Values estimated by a neural network for materials that may not exist

We ran ML-r2SCAN+rVV10 and r2SCAN on trigonal ordered ZnTe$_{0.2}$Se$_{0.8}$ (P3m1) and found that its frequency of the strongest IR mode is 193 cm⁻¹.

We ran ML-r²SCAN on orthorhombic La$_2$Cu$_5$Sn (Cmcm) and found that its ρλ is 22.5 ×10⁻¹⁶ Ω m².

We ran ML-r²SCAN on YTiAg3Au (Cm) and found that its imaginary dielectric function ε$_2$ (interband only) at 3 eV is 10.7.

We ran ML-r²SCAN on tetragonal Cu$_6$Fe$_2$CdS$_8$ (P-4m2) and found that its lowest energy among non-FM spin configurations, referenced to FM is -169 meV per magnetic atom.

We ran ML-r²SCAN on tetragonal Li$_2$GaRhTi$_2$O$_8$ (P4$_3$2$_1$2) (300 K) and found that its 4ph percentage of the scattering rate of heat-carrying modes is 4.94.

We ran ML-r²SCAN on orthorhombic BaMg$_2$ (Imma) and found that its reflectance at a wavelength of 650 nm is 65.4 %.

When trigonal Mn$_4$V$_2$O$_9$ (P-3m1) is calculated with ML-r2SCAN+U shifted to the HSE06 gap, the optical absorption edge at 1 μm⁻¹ (direct transitions only) is 2.35 eV.

When triclinic MgCO$_3$·5H$_2$O (P-1) is calculated with ML-r²SCAN, the Debye temp. (from avg. phonon frequency) is 2071 K.

When rhombohedral Ti$_{42}$In$_7$Ga$_8$Ni$_6$Sn (R-3m) is calculated with ML-GGA-PBEsol, the volume per atom is 16.0 Å³ per atom.

We ran ML-HSE on tetragonal In$_2$TeS$_2$ (I4$_1$md) and found that its optical anisotropy Δn is 0.048.

We ran ML-r²SCAN on trigonal Hf$_4$Ni$_7$As$_6$ (P-3m1) and found that its N(E$_F$) including spin-orbit coupling is 0.428 per eV per atom.

We ran ML-r2SCAN+rVV10 on monoclinic PdOsS$_3$ (P2/m) and found that its Debye sound velocity v$_D$ is 2.96 km s⁻¹.

We ran ML-r²SCAN on CaTiAg8Pd7 (P213) and found that its imaginary dielectric function ε$_2$ (interband only) at 1 eV is 37.7.

We ran ML-r2SCAN+rVV10 on tetragonal BaPd$_2$SnSe$_4$ (I-42m) and found that its ρ$_{0λ}$ along the best axis is 52.4 ×10⁻¹⁶ Ω m².

We ran ML-r²SCAN on orthorhombic Sr$_{16}$Al$_8$GaN$_3$ (Pmmn) and found that its position of the reflectivity dip is 520 nm.

When orthorhombic Mg$_3$PtAl$_3$Cu$_2$ (Imm2) is calculated with ML-r²SCAN, the imaginary dielectric function ε$_2$ (interband only) at 1.5 eV is 25.0.

When monoclinic HgGa$_2$Cl$_8$ (C2/m) is calculated with ML-r2SCAN+rVV10, the maximum ω$_{LO}$(Γ) is 412 cm⁻¹.

When rhombohedral ZrTi$_2$Ni$_9$ (R-3m) is calculated with ML-r²SCAN, the Debye sound velocity v$_D$ is 3.80 km s⁻¹.

When Pd9Mg2Bi (P4/mmm) is calculated with ML-r²SCAN, the imaginary dielectric function ε$_2$ (interband only) at 5 eV is 5.22.

We ran ML-r2SCAN+rVV10 and r2SCAN on monoclinic Ag$_2$Al$_2$TeSe$_3$ (C2) and found that its valence-band Fröhlich constant is 0.65.

When triclinic RbHgAl$_3$Ge$_3$O$_{12}$ (P-1) is calculated with ML-HSE, the estimated E$_g$^dir is 4.42 eV.

When orthorhombic Na$_8$Y$_6$InIr$_2$Se$_{11}$ (Cmmm) is calculated with ML-r2SCAN+rVV10, the reflectance at a wavelength of 550 nm is 23.6 %.

We ran ML-r²SCAN on LaCu13 (P212121) and found that its volume per atom is 13.2 Å³ per atom.

We ran ML-r²SCAN on AgCd2BO4 (I-42m) (at 300 K) and found that its lattice thermal diffusivity is 0.84 mm²/s.